At the ML-r²SCAN level, SrAgIn (space group P4/mmm) shows a heat of formation of -0.36 eV atom⁻¹. At the ML-HSE06 level, AgBi9Au2S17 (space group P21) shows an estimated energy gap of 0.91 eV. At the ML-r²SCAN and r²SCAN+rVV10 level, Ag$_3$VS$_4$ (space group C2/c) shows an optical permittivity ε$_{opt}$ of 7.09. At the ML-r²SCAN+rVV10 level, Lu$_2$Ti$_2$O$_7$(100) [Fd-3m] on top of MgCN$_2$(01-12) [R-3m] (remark: this method failed a lab check) shows a work of separation per unit area of 0.98 J/m^2. At the ML-r²SCAN level, CsCaFe$_4$P$_4$ (space group P4/mmm) shows a B$_0$ of 51.4 GPa. According to ML-RPBE, a La$_6$MnAl$_2$(11-20) slab (space group P-62m) has a ΔE$_{ads}$(CH$_3$) at the RPBE level of 0.20 eV. At the ML-r²SCAN level, amorphous As74Al26 oxide (remark: a learned potential made the glass) shows an E$_{form}$ of -2.18 eV atom⁻¹. At the ML model of the study of a defect (r²SCAN, against HSE06's band edges) level, interstitial H in AuLi3TiTe4 (space group P-43m) (remark: further charges may be stable) shows a defect formation energy E$_f$ (E$_F$ at midgap, most favorable chemical potentials) of 1.79 eV. According to ML-r²SCAN, amorphous Zn54Ge28Si18 oxide (remark: a learned potential made the glass) has an ε$_s$ of 9.4. At the ML-r²SCAN level, ZnYAsS (space group R3m) shows an effective mass of holes of 0.43 m₀. At the ML-GW (G0W0@HSE06) level, CdIn$_2$Se$_2$S$_2$ (space group C2) shows an estimated energy gap of 2.62 eV. According to ML-PBEsol, a Ga$_8$AsO$_8$(111) slab (space group Fm-3m) has a specific surface energy of 0.39 J/m^2. According to ML-r²SCAN, Mg$_2$Ni$_3$Zn (space group Pmn2$_1$) has a B$_0$ of 114 GPa. At the ML-r²SCAN level, CoSc$_2$S$_4$ (space group Fd-3m) shows an optical permittivity ε$_{opt}$ of 7.93. According to ML-r²SCAN+rVV10 with HSE06 band edges, I41/amd HfSiO4(100) on Pn-3m Cu2O(111) has a valence-band edge of the film above that of the substrate of -3.33 eV. At the ML-r²SCAN level, a Ba$_2$HgF$_6$(20-1) slab (space group P2$_1$/c) shows a specific surface energy of 0.38 J/m^2. At the ML-HSE06 level, S on Ge's site in GeS2 (space group I-42d) (remark: further charges may be stable) shows a (0/-) acceptor level above the valence band of 2.22 eV. At the ML-r²SCAN level, KMg$_3$Zn$_4$In$_3$Ag$_4$Se$_{14}$ (space group P-1) shows an electronic dielectric permittivity ε$_{el}$ (r2SCAN meta-GGA) of 6.25. According to ML-r²SCAN, a neutral Os vacancy in Pr$_2$Os$_2$O$_7$ (space group Fd-3m) (Os-rich regime) has an energy of formation of 1.87 eV. According to ML-r²SCAN, TmIr2 (space group Fd-3m) has a ħω_p of 2.68 eV. At the ML-HSE06 level, Sc$_{12}$Co$_6$Ga (space group Im-3) shows an estimated energy gap of 0.00 eV. According to ML-r²SCAN+rVV10, Imm2 Cu2SnTe3(010) on Pm-3m CoGa(110) (remark: this method failed a lab check) has a work of separation per unit area of 1.39 J/m^2. According to ML-r²SCAN+rVV10 with HSE06 band edges, the TaB$_2$(10-11) [P6/mmm]/Sb$_2$S$_3$(101) [Pnma] contact, lattice match 2 (remark: this method failed a lab check) has a Schottky barrier to the conduction band of 0.56 eV. At the ML-r²SCAN+rVV10 level, a Tb$_6$Sb$_2$N$_5$(10-11) slab (space group P6$_3$/mmc) shows a work function of 3.41 eV.